At the ML-r²SCAN+rVV10 level, a-W–As–Te–S (6 at.% W, 17 at.% As, 61 at.% Te and 16 at.% S) (remark: a learned potential made the glass) shows a Young's modulus of 19.7 GPa. At the ML-HSE06 level, zinc selenogallate (ZnGa₂Se₄) (I4̄, #82) shows an estimated band gap of 2.52 eV. According to ML-r2SCAN, the AgIr₂Nd₅(101) surface (I4/mcm, #140) has a work function of 2.83 eV. At the ML-r²SCAN+rVV10 level, HgC₆As (Im3̄m, #229) shows a bulk modulus of 71 GPa. According to ML-r²SCAN+rVV10 with HSE06 band edges, orthorhombic PbBr₂(001) grown on rock-salt NiO(100) has a valence offset (film less substrate) of -0.96 eV. According to ML-r2SCAN, ScSn2GaGe (I4mm) has a bulk modulus of 67 GPa. At the ML-HSE06 + SOC level, the Si/Si₀.₆₅₆₂₅Ge₀.₂₈₁₂₅Sn₀.₀₆₂₅ heterojunction, (001) orientation, at the in-plane lattice constant of Ge (remark: this method failed a lab check) shows an electron barrier from the first layer into the second of 0.37 eV. At the ML-r2SCAN level, a neutral N-site vacancy in Ti₂HfN₃ (P6̄m2, #187) (N-rich) shows a formation energy of 3.06 eV. At the ML-r2SCAN level, Zn₇Sr₃Cl₁₆ (P2₁/m, #11) shows an electronic permittivity by r2SCAN of 3.25. According to ML-HSE06, a native Se interstitial in Zn₃Sb₂Se₆ (P4̄2₁m, #113) (remark: further charges may be stable) has a transition level above valence band (+1/0) of 0.38 eV. According to ML-r²SCAN+U, a (101̄) slab of manganous sulfate (MnSO₄) (P2/c, #13) (from the bulk band edges) has an ionization potential of 6.99 eV. According to ML-r²SCAN+U+rVV10 and HSE06, CrSO4 (Cmcm) has an electronic permittivity of 3.03.